A fitted model's guesses.

[ML-r2SCAN+rVV10] non-crystalline TaLaON (22.7 at.% Ta, 14.5 at.% La, 31.4 at.% O and 31.4 at.% N) (remark: a learned potential made the glass): formation energy = -2.43 eV/atom
[ML-r2SCAN+rVV10 with HSE06 band edges] olivine-type BeAl2O4(100)/cubic AlAs(110) heterostructure: valence offset (film less substrate) = -2.85 eV
[ML-r2SCAN with HSE06 band edges] Cu3NbSe2S2 (Cmm2), point defect W_Nb, in the growth that favours it most (remark: further charges may be stable): formation energy with Fermi level in mid gap = 0.47 eV
[ML-r2SCAN+rVV10] InS (R-3m): hole mass = 0.40 m_e
[ML-r2SCAN] La4Mg10In15Ag2Rh (I-4m2): bulk modulus = 56 GPa
[ML-r2SCAN] Na3AsS4 (Pnma), (111) surface plane: surface energy = 0.29 J/m2
[ML-r2SCAN] amorphous Bi67Mo18W15 (remark: a learned potential made the glass): density = 9.76 g/cm³
[ML-LDA] La5Al3 (P63/mcm): formation energy = -0.23 eV/atom
[ML-HSE06] N49Ir (R3m): estimated band gap = 3.59 eV
[ML-r2SCAN] RaAlH5 (Pna21): mean electron effective mass = 0.62 m_e
[ML-r2SCAN+rVV10] CsRb2ThBr8 (P2/m): estimated band gap = 1.91 eV
[ML-r2SCAN] Mg6In3Sb2Te21As (R3m) (remark: without LO-TO splitting): highest zone-center phonon frequency = 250 cm-1
[ML-HSE06] KTbW2O8 (P-3m1) (remark: 4f levels left out): estimated band gap = 6.21 eV
[ML-r2SCAN] Na2UPbO5 (F23), at 300 K: isotopically pure lattice thermal conductivity = 1.50 W/(m K)
[ML-r2SCAN+rVV10 with HSE06 band edges] film of Ag(111) on Y2Si2O7(111): electron barrier = 2.66 eV
[ML-HSE06] Ba2GaSb (Amm2): estimated band gap = 0.00 eV
[an ML model of the study of a defect (r2SCAN+rVV10, against HSE06's band edges)] Mg2CdSe3 (Cc), point defect H_i (remark: further charges may be stable): defect's formation energy in mid-gap, under the growth that favours it = 1.84 eV
[ML-r2SCAN] Ca2Au3ZnSn4 (Pmmm): shear modulus = 16.5 GPa
[ML-r2SCAN+rVV10] Pnma Cd2GeAs4(100) on Fm-3m HfO2(111) (remark: this method failed a lab check): work of separation = 0.49 J/m²
[ML-r2SCAN] non-crystalline silicon boron aluminum oxide (B/(Si+B+Al) = 0.19, Al/(Si+B+Al) = 0.15) (remark: a learned potential made the glass): static dielectric constant = 4.02
[ML-r2SCAN] amorphous Si75Mg25 oxynitride with 21% N (remark: a learned potential made the glass): estimated gap with tail states = 3.64 eV
[ML-HSE06] AgMnGe (P21/m): estimated band gap = 0.00 eV
[ML-r2SCAN, without spin-orbit coupling, over all directions] Fr2BaNb2O7 (Fmm2): mean electron effective mass = 0.78 m_e
[ML-PBEsol] TiCaEr2Sb2 (P-3m1): phonon-limited resistivity at 300 K = 81 μΩ cm
[ML-r2SCAN] Rh6Ga2Cu (P-3): shear modulus = 82 GPa
[ML-r2SCAN+rVV10 with HSE06 band edges] Pa-3 PtAs2(110) on I-42d MgSiAs2(001): valence offset (film less substrate) = 0.25 eV
[ML-r2SCAN+rVV10] CuMnTe2 (P-4m2): plasma frequency = 3.49 eV
[ML-r2SCAN+rVV10] Sr(111) on BaO-ended BaZrO3(001) (cubic perovskite structure) (remark: this method failed a lab check): work of separation = 0.71 J/m²
[ML-r2SCAN+rVV10] TlRhThCl6 (P-31c): mean electron effective mass = 13.8 m_e
[ML-r2SCAN+rVV10] K3Bi2PuS6 (C2/m) (remark: without LO-TO splitting): highest zone-center phonon frequency = 263 cm-1
[ML-HSE06] Ca3CrN3 (Cmcm), (110) surface plane, from the bulk band edges: ionization energy = 3.06 eV
[ML-HSE06] GaAl(BO3)2 (R-3), (10-14) surface, from the bulk band edges: ionization energy = 9.32 eV